{"compound": "monoclinic Cr₂Sc₈CN₂", "space_group": "P2₁", "method": "ML-HSE06", "predicted E_g [eV]": 0.00}
{"compound": "orthorhombic Zr₂BiN₃", "space_group": "Immm", "system": "neutral vacancy on the nitrogen sublattice, N-rich", "method": "ML-r2SCAN", "energy of formation [eV]": 1.94}
{"compound": "orthorhombic V₂CsSe", "space_group": "Cmcm", "method": "ML-r2SCAN", "formation energy [eV atom⁻¹]": -0.57}
{"compound": "hexagonal GaScO₃(10-10) surface", "space_group": "P6₃cm", "system": "from the bulk band edges", "method": "ML-r2SCAN", "valence band maximum below the vacuum level [eV]": 6.34}
{"compound": "rhombohedral dysprosium orthogallate", "space_group": "R3c", "method": "ML-r²SCAN+U and PBEsol+U", "static ε_r": 19.2}
{"compound": "amorphous Al67Si20Th13 oxide", "method": "ML-HSE06", "remark": "a learned potential made the glass", "predicted E_g (with band tails) [eV]": 5.49}
{"compound": "cubic NiZr₂SbN", "space_group": "Pn-3", "method": "ML-PBEsol", "shear modulus of elasticity [GPa]": 73}
{"compound": "tetragonal Li₂SrBaS₂F₂", "space_group": "P4mm", "system": "nickel incorporated on the lithium sublattice", "method": "ML-r²SCAN with HSE06 band edges", "remark": "further charges may be stable", "ε(+/0) − E_v [eV]": 1.99}
{"compound": "monoclinic NpLaBa₂Se₆", "space_group": "P2₁/c", "method": "ML-r²SCAN+rVV10", "formation energy [eV atom⁻¹]": -2.01}
{"compound": "rhombohedral Zn₇Ga", "space_group": "R-3m", "method": "ML-r2SCAN", "predicted E_g [eV]": 0.00}
{"compound": "hexagonal hafnium tin carbide", "space_group": "P6₃/mmc", "method": "ML-r2SCAN", "free-carrier plasma frequency [eV]": 5.29}
{"compound": "hexagonal Ru₇B₃(11-20)/rhombohedral InGaZnO₄(11-20) contact", "method": "ML-r²SCAN+rVV10 with HSE06 band edges", "remark": "this method failed a lab check", "E_c − E_F at the interface [eV]": 0.25}
{"compound": "orthorhombic AuK₃Ge₄", "space_group": "Pmmn", "method": "ML-r2SCAN", "formation energy [eV atom⁻¹]": -0.32}
{"compound": "amorphous Si₀.₈₆La₀.₁₄O₁.₃₃₃N₀.₃₉₈", "method": "ML-r²SCAN+rVV10", "remark": "a learned potential made the glass", "elastic modulus (E) [GPa]": 96}
{"compound": "rhombohedral silver aluminum oxide(21-34) surface", "space_group": "R-3", "method": "ML-RPBE", "ΔE_H (RPBE) [eV]": -0.01}
{"compound": "ML ZrS₃ contacted by Ir(110)", "method": "ML-r²SCAN+rVV10 with HSE06 band edges", "remark": "this method failed a lab check", "E_c − E_F at the interface [eV]": 0.31}